# Output of a DFT surrogate for possibly hypothetical materials (not simulated directly)

Within ML-r²SCAN+rVV10, hexagonal LaZn<sub>5</sub>(0001)/orthorhombic BaI<sub>2</sub>(100) is found to have a shortest distance across of 2.85 Å.

MnCu<sub>3</sub>Si<sub>6</sub>Ag<sub>3</sub>O<sub>19</sub> in #2 was studied in ML-r²SCAN+U shifted to the HSE06 gap, where its direct absorption at 589 nm equals 0.8 per μm.

Within ML-r²SCAN+rVV10, Cs<sub>3</sub>Sb<sub>2</sub>Br<sub>9</sub> in #164 is found to have a hole mass (along c) of 0.47 m_e.

AgCoF6 in P-1 was studied in ML-r²SCAN+U+rVV10, where its elastic constant (C44) equals 29.6 GPa.

amorphous Sb76Hf24 was studied in ML-r²SCAN+rVV10 (remark: a learned potential made the glass), where its mean bond length equals 2.882 Å.

Within ML-r²SCAN+rVV10, Sr2Ga2Se2Te in C2/m is found to have a universal anisotropy index of 1.29.

CaAu2(SO4)4 in Pbcn was studied in ML-r2SCAN, where its vibrational free energy (600 K) equals -15 meV/atom.

AuV<sub>3</sub>S in #12 was studied in ML-r²SCAN+rVV10, where its states at Fermi level with spin-orbit coupling equals 0.586 per eV per atom.

V<sub>2</sub>SrSiO<sub>8</sub> in #147 was studied in ML-r2SCAN, where its universal anisotropy index equals 1.04.

Within ML-r2SCAN, Ga<sub>2</sub>Ag<sub>3</sub>Nb in #123 is found to have a least unscreened plasma energy over polarisations of 4.81 eV.

Within ML-r²SCAN+U, MnBiBa<sub>2</sub>O<sub>6</sub> in #225 is found to have an elastic constant (C12) of 81 GPa.

La2O2(SnO3) in Cmcm was studied in ML-r2SCAN, where its hole density of states mass equals 5.6 m_e.

Within ML-r2SCAN, ZnCr<sub>4</sub>CuS<sub>8</sub> in #216 is found to have a reflectance (dip in reflectance) of 27.2 %.

Within ML-r2SCAN, MgZr<sub>4</sub>Ga<sub>2</sub>Si<sub>2</sub>Au in #123 is found to have a Poisson ratio of 0.278.

TaSe<sub>4</sub> in #130 was studied in ML-r²SCAN+rVV10, where its vibrational free energy (298 K) equals -28 meV/atom.

Within ML-r²SCAN+rVV10, RbPaH2I8 in P43 is found to have an electron density of states mass of 28 m_e.